Formula	Symmetry	System	Functional	Remark	Result
Na2BaMg2S4	C2/m	-	ML-r2SCAN+rVV10	-	electron effective mass m* 0.47 m0
amorphous S0.67As0.33	-	-	ML-r2SCAN+rVV10	a learned potential made the glass	mass density 2.88 g/cm^3
Ta(111) contact to 1L antimonene	-	-	ML-r2SCAN+rVV10	-	unrelaxed work of adhesion 5.26 J/m²
amorphous La45Mo43Ti12 oxide	-	-	ML-r2SCAN+rVV10	a learned potential made the glass	mass density 5.64 g/cm^3
HfZrCo4	F-43m	(211) surface	ML-DFT-r2SCAN	-	electron work function 4.02 eV
Mg2V2O7 (magnesium vanadium oxide)	P2_1/c	neutral Mg-site vacancy, Mg-rich conditions	ML-DFT-r2SCAN	-	energy of formation 9.92 eV
glassy As22Ge14Se64	-	-	ML-r2SCAN+D3	a learned potential made the glass	formation energy -0.09 eV atom⁻¹
Tl7Te5 (thallium telluride)	C2/m	-	ML-DFT-r2SCAN	-	K_0 19.9 GPa
Cs2S5O16	P21	-	ML-DFT-r2SCAN	-	G 6.0 GPa
SrCuGaAl	P-1	-	ML-DFT-r2SCAN	-	K_0 54 GPa
CaPuCl6	P3	-	ML-r2SCAN+U+rVV10	-	predicted E_gap 1.49 eV
interface of AlAsSb (Sb content 93.75%) with AlGaSb (Al content 25%) on GaSb(001)	-	-	ML-HSE06 + SOC	this method failed a lab check	conduction band offset ΔE_c (positive if lower in AlAs0.0625Sb0.9375) -0.24 eV
Ba2AuZn2 intermetallic	C2/m	-	ML-DFT-r2SCAN	-	formation energy per atom -0.40 eV atom⁻¹
bcc Cr	-	aluminum dissolved at low concentration	ML-DFT-r2SCAN	-	dissolution energy from the elemental solute -0.40 eV
Cs4Sb3TeSe12	P-1	-	ML-r2SCAN+rVV10	-	predicted E_gap 0.43 eV
In3V2 intermetallic	I4/mmm	-	ML-DFT-r2SCAN	-	plasma energy 2.96 eV
Sc2AlSnC	P4/mmm	(100) surface	ML-DFT-r2SCAN	-	γ_surf 1.24 J/m²
amorphous Ga49Sb41Sn10 oxide	-	-	ML-r2SCAN+rVV10	a learned potential made the glass	formation energy -1.76 eV atom⁻¹
Zn5W4Mn intermetallic	P4/mmm	-	ML-DFT-r2SCAN	-	K_0 165 GPa
Y3Ni6Ga2 intermetallic	Im-3m	-	ML-DFT-r2SCAN	-	formation energy per atom -0.52 eV atom⁻¹
MgZn7O8 (magnesium zinc oxide)	Cm	vanadium on the Mg site	ML-DFT-HSE06	further charges may be stable	ε(+1/0) − E_v 2.71 eV
(110) GeAlF5 surface	Cmcm	from the bulk band edges	ML-DFT-HSE06	-	IP 8.64 eV
Pnma SrZrO3(001) on P42/mnm ZnF2(101)	-	-	ML-r2SCAN+rVV10 with HSE06 band edges	-	valence band offset ΔE_v (positive if lower in ZnF2) 1.42 eV
interface of β-(Al0.75Ga0.25)2O3 with β-(Al0.375Ga0.625)2O3 on β-AlGaO3(010)	-	-	an ML model of a dielectric-dependent hybrid + SOC	this method failed a lab check	valence band offset ΔE_v (positive if lower in β-Al0.75Ga1.25O3) -0.17 eV
Ta5Ru6Al intermetallic	Immm	-	ML-DFT-r2SCAN	-	predicted E_gap 0.00 eV
Mn9V3Ga3Fe	R-3m	(10-17) surface	ML-DFT-r2SCAN	-	γ_surf 1.86 J/m²
La6Al2SiSe14	R3m	-	ML-DFT-r2SCAN	without LO-TO splitting	maximum zone-center phonon frequency (no LO-TO splitting) 435 1/cm
interface of BaTiO3 with Ba0.5Sr0.5TiO3 on LSAT(001)	-	-	an ML model of a dielectric-dependent hybrid + SOC	this method failed a lab check	conduction band offset ΔE_c (positive if lower in BaTiO3) 0.03 eV
Ga2Ti2O7 (gallium titanium oxide)	C2/c	-	ML-DFT-HSE06	-	electronic dielectric constant 3.70
PtSnO4	C2/m	N on O's site	ML-r2SCAN with HSE06 band edges	further charges may be stable	ε(0/-1) − E_v 2.23 eV
Ba2Mg3Zn6 intermetallic	Cmmm	(001) face	ML-DFT-r2SCAN	-	electron work function 2.84 eV
In2GaAs3	I-4m2	(101) surface, from the bulk band edges	ML-DFT-HSE06	-	IP 5.04 eV